Rough figures, taken from calculations and perturbed at random.

Within approximate r2SCAN+rVV10, the work of separation for Ta (110) on top of CaO (110) (rock salt type) (remark: this method failed a lab check: a work of adhesion's change between two substrates) comes to about 1.9 J/m².
Property: transition level below conduction band (+1/-1); system: the Cl$_{O}$–Mg$_{Zr}$ center in monoclinic ZrO$_{2}$ (remark: the host may rearrange around Cl_O–Mg_Zr(+1)); approximate HSE value: 3.91 eV.
System: a Fm$\bar{3}$m Pt (110)/P31c Ge$_{3}$N$_{4}$ (10$\bar{1}$0) stack (remark: this method failed a lab check: work of separation); functional: approximate r2SCAN+rVV10; work of separation: 3.0 J/m².
Approximate r²SCAN puts the transition level above valence band (+2/0) for Hf on Al's site next to N on O's site in rhombohedral LaAlO3 (R-3c) at 0.5 eV.
In the case of a substitutional Be impurity (Ge or Si site) at the Si$_{0.5}$Ge$_{0.5}$-on-Si(111) interface (1.95×10¹⁴/cm²) (remark: the alloy is an ordered stand-in), the segregation energy (from the interior of Si) from approximate r²SCAN is -0.7 eV.
As for antimony substituted for arsenic or phosphorus at the interface between In$_{0.5}$Ga$_{0.5}$P and the GaAs(001) substrate (1.56×10¹⁴/cm²), the energy relative to the main interface site (in place of As, in the first atomic layer of GaAs) with approximate HSE comes out at about 0.05 eV.
The table lists the approximate r2SCAN (VASP, relaxed) segregation energy from the bulk for a-Hf$_{0.50}$Si$_{0.50}$/Si interface model 2 with P_Si in plane 5 (site 1, 4 Si in the first shell) as -0.4 eV.
[approximate HSE] The transition level below conduction band (+5/+4) for C on O's site next to interstitial F in monoclinic HfO2 (P21/c) (remark: C_O–F_i(+5) can rearrange into a lower defect; C_O–F_i(+5) may not be converged; C_O–F_i(+4) can rearrange into a lower defect; C_O–F_i can rearrange into a lower defect) is about 4.1 eV.
